Estimated by a model fitted to DFT

c-silicon, Cr–Ag defect pair (Cr(i)–Ag(Si)) by ML-estimated HSE06 -> E_b (positive means attraction) for Fermi level in the middle of the gap 1.19 eV
CuAu-I ordered InGaAs2, Ni–C defect pair (Ni(i)–C(As)), alloy in an ordered configuration by ML-estimated HSE06 -> E_b (positive means attraction) for (C(As)–Ni(i))′ formed from C(As)′ + Ni(i)^{×} 0.32 eV
2H-WS2 (P63/mmc), interstitial Cu next to interstitial Fe by surrogate HSE06 -> E_b (positive means attraction) for (Cu(i)–Fe(i))^{•} formed from Cu(i)^{•} + Fe(i)^{×} 0.5 eV
4H-silicon carbide, H–Sc defect pair (H(i)–Sc(Si)) by estimated HSE06 -> E_b (positive means attraction) for (Sc(Si)–H(i))^{×} formed from Sc(Si)′ + H(i)^{•} 1.69 eV
2H-molybdenum disulfide (P63/mmc), Na–Nb defect pair (Na(i)–Nb(Mo)) by ML-HSE06 -> E_b (positive means attraction) for (Nb(Mo)–Na(i))^{×} formed from Nb(Mo)′ + Na(i)^{•} 0.38 eV
monoclinic HfO2 (P21/c), P on O's site next to interstitial N by ML-predicted HSE06 -> E_b (positive means attraction) for Fermi level at the host's own trapped hole's level -3.23 eV
alpha-quartz silica, Sr–S defect pair (Sr(Si)–S(O)) by ML-predicted HSE06 -> E_b (positive means attraction) for (S(O)–Sr(Si))^{×} formed from S(O)^{×} + Sr(Si)^{×} 3.63 eV
zincblende SiGe, Ni–P defect pair (Ni(i)–P(Ge)), alloy in an ordered configuration by ML-predicted HSE06 -> E_b (positive means attraction) for Fermi level at the conduction band minimum 0.13 eV
monoclinic zirconia (P21/c), Ca–Be defect pair (Ca(Zr)–Be(Zr)) by ML-predicted HSE06 -> E_b (positive means attraction) for (Be(Zr)–Ca(Zr))^{×} formed from Be(Zr)^{×} + Ca(Zr)^{×} 1.54 eV
hexagonal germanium dioxide, Li–Ga defect pair (Li(i)–Ga(Ge)) by ML-estimated HSE06 -> E_b (positive means attraction) for neutral pair from neutral constituents 5.18 eV
rutile (titanium dioxide), H–Be defect pair (H(i)–Be(Ti)) by estimated HSE06 -> E_b (positive means attraction) for neutral pair from neutral constituents 2.85 eV
alpha-alumina, Si–Br defect pair (Si(Al)–Br(O)) by ML-HSE06 -> E_b (positive means attraction) for (Br(O)–Si(Al))′ formed from Br(O)^{•} + Si(Al)′′ 2.13 eV
bromellite (beryllium oxide), vacancy–K defect pair (V(Be)–K(Be)) by estimated HSE06 -> E_b (positive means attraction) for (K(Be)–V(Be))′′′ formed from K(Be)′ + V(Be)′′ -0.34 eV
cubic diamond (carbon), Na–In defect pair (Na(C)–In(C)) by estimated HSE06 -> E_b (positive means attraction) for neutral pair from neutral constituents 6.8 eV
wurtzite gallium nitride, Re–Ba defect pair (Re(Ga)–Ba(Ga)) by ML-estimated HSE06 -> E_b (positive means attraction) for (Ba(Ga)–Re(Ga))^{•••} formed from Ba(Ga)^{×} + Re(Ga)^{•••} 0.5 eV
IGZO (InGaZnO4) (P2/m), Cr–P defect pair (Cr(i)–P(Zn)), alloy in an ordered configuration by estimated HSE06 -> E_b (positive means attraction) for neutral pair from neutral constituents 0.98 eV
β-silicon nitride, Zr–Br defect pair (Zr(Si)–Br(N)) by ML-HSE06 -> E_b (positive means attraction) for (Br(N)–Zr(Si))′′ formed from Br(N)^{×} + Zr(Si)′′ 1.33 eV
rutile SnO2 (P42/mnm), P on O's site next to interstitial Cr by ML-predicted HSE06 -> E_b (positive means attraction) for neutral pair from neutral constituents 1.7 eV
sphalerite zinc selenide, Hf–Al defect pair (Hf(Zn)–Al(Zn)) by ML-HSE06 -> E_b (positive means attraction) for (Al(Zn)–Hf(Zn))^{••} formed from Al(Zn)^{•} + Hf(Zn)^{•} -0.26 eV
h-boron nitride (P63/mmc), vacancy–Ti defect pair (V(B)–Ti(B)) by ML-predicted HSE06 -> E_b (positive means attraction) for neutral pair from neutral constituents 4.37 eV
3C-gallium phosphide, Li–Ge defect pair (Li(Ga)–Ge(Ga)) by surrogate HSE06 -> E_b (positive means attraction) for Fermi level at the conduction band minimum 0.73 eV
tetragonal strontium titanate, Na–In defect pair (Na(i)–In(Sr)) by surrogate HSE06 -> E_b (positive means attraction) for neutral pair from neutral constituents 0.09 eV
beta-gallium oxide (C2/m), Na–Be defect pair (Na(i)–Be(Ga)) by surrogate HSE06 -> E_b (positive means attraction) for (Be(Ga)–Na(i))^{•} formed from Be(Ga)^{×} + Na(i)^{•} 0.47 eV
MgO (Fm-3m), Al on Mg's site next to In on Mg's site by ML-HSE06 -> E_b (positive means attraction) for (Al(Mg)–In(Mg))^{••} formed from Al(Mg)^{•} + In(Mg)^{•} -0.41 eV
HZO (HfZrO4) (Pc), Be–Ag defect pair (Be(Zr)–Ag(Hf)), alloy in an ordered configuration by estimated HSE06 -> E_b (positive means attraction) for (Ag(Hf)–Be(Zr))′′′′′ formed from Ag(Hf)′′′ + Be(Zr)′′ -0.4 eV
zircon-type hafnium silicate, Si–Cd defect pair (Si(Hf)–Cd(Si)) by ML-HSE06 -> E_b (positive means attraction) for (Cd(Si)–Si(Hf))^{•} formed from Cd(Si)^{×} + Si(Hf)^{•} 1.52 eV
zinc-blende AlAs (F-43m), Hf on Al's site next to Sc on Al's site by ML-HSE06 -> E_b (positive means attraction) for (Hf(Al)–Sc(Al))^{×} formed from Hf(Al)^{×} + Sc(Al)^{×} 0.12 eV
zincblende indium phosphide, Zr–Sr defect pair (Zr(In)–Sr(In)) by ML-predicted HSE06 -> E_b (positive means attraction) for (Sr(In)–Zr(In))^{×} formed from Sr(In)′ + Zr(In)^{•} 0.34 eV
wurtzite aluminum nitride (P63mc), Ti–P defect pair (Ti(Al)–P(N)) by ML-predicted HSE06 -> E_b (positive means attraction) for (P(N)–Ti(Al))^{•} formed from P(N)^{×} + Ti(Al)^{•} 0.35 eV
cubic Y2O3 (Ia-3), Ge on Y's site next to Ti on Y's site by ML-predicted HSE06 -> E_b (positive means attraction) for neutral pair from neutral constituents 1.37 eV
diamond-cubic Ge (Fd-3m), vacancy of Ge next to interstitial Ni by surrogate HSE06 -> E_b (positive means attraction) for (V(Ge)–Ni(i))′′ formed from V(Ge)′′ + Ni(i)^{×} 1.31 eV
wurtzite zinc oxide (P63mc), Li–Ga defect pair (Li(i)–Ga(Zn)) by surrogate HSE06 -> E_b (positive means attraction) for neutral pair from neutral constituents -0.56 eV